Estimates, from a fitted model

# ML-estimated heat of formation [eV per atom]; ML-estimated melting temperature [kelvin]
HfSi3 (I4/mmm), -0.43, 1700
Cs₂KScBr₆, -2.10, 1000
RhBr3 (C2/m), -0.59, 720
Hf₂B₂O₇, -3.32, 2000
Na₃As₁₁, -0.20, 690
LuS₃F₁₃, -2.29, 310
PtCr₂, -0.16, 1900
Ce0.77Y0.23S, -2.30, 2500